La3Ni4Al2 (space group C2/m) was studied in ML-r²SCAN, where its rms Fermi velocity equals 3.10 ×10⁵ m/s.
Within ML-r²SCAN, Sr5Si3 (strontium silicide) (space group P63/mcm) is found to have a rms Fermi velocity of 1.97 ×10⁵ m/s.
Within ML-r²SCAN, OsZn8Al14Sc2Mg35 (space group Pbam) is found to have a rms Fermi velocity of 4.79 ×10⁵ m/s.
Gd6Sc2Mn5Al14Ag9 (space group P-4m2) was studied in ML-r²SCAN, where its rms Fermi velocity equals 3.24 ×10⁵ m/s.
TaV2PtN (tantalum vanadium platinum nitride) (space group P4/mmm) was studied in ML-r²SCAN, where its rms Fermi velocity equals 3.73 ×10⁵ m/s.
the Mg-Hf-Al compound Mg2HfAl5 (space group I4/mmm) was studied in ML-r²SCAN, where its rms Fermi velocity equals 7.19 ×10⁵ m/s.
Fe2Co2Ge (iron cobalt germanide) (space group R-3m) was studied in ML-r²SCAN, where its rms Fermi velocity equals 6.14 ×10⁵ m/s.
Within ML-r²SCAN, the La-Mg-Rh compound LaMgRh4 (space group F-43m) is found to have a rms Fermi velocity of 3.91 ×10⁵ m/s.